Estimates, from a fitted model

For each compound: ML-estimated formation enthalpy [eV/atom]; ML-estimated bulk modulus [GPa]; ML-estimated Young's modulus [GPa]
Co0.4Zn2.592O4: -1.55, 160, 140
Se2SrTe: -1.12, 34, 48
cubic Al12Zr (#225): -0.18, 80, 120
K2MgCa2Br8: -2.15, 18, 21
Cl4CoI4Li2Pd2: -0.89, 16, 19
HgH: 0.18, 21, 21
Cs3H(MoO4)2: -2.09, 22, 25
osmium(IV) bromide (OsBr4): -0.31, 13, 20
orthorhombic SmCo0.4Fe0.6O2.985 (#62): -2.76, 170, 200
Ba3Pb2: -0.65, 24, 33
Br2O: -0.01, 11, 17
C3Zr2: -0.68, 210, 340
orthorhombic As3NdO9 (#20): -2.00, 80, 100
dithallium trisulfide (Tl2S3): -0.24, 24, 26
tetragonal B3Ti (#139): -0.78, 230, 522
KFe(NO4)2: -0.74, 20, 27
Cs0.7Rb0.3TeI3: -0.79, 11, 14
Ag5Ga3: -0.04, 90, 80
cerium oxide fluoride (CeOF): -4.15, 120, 140
auric iodide (AuI3): -0.06, 13, 18
tetragonal europium oxide fluoride (EuOF) (#129): -3.81, 130, 140
Cr2O12Se3: -1.20, 53, 90
GePt2: -0.39, 200, 150
AsBr6F3Te: -0.91, 10, 13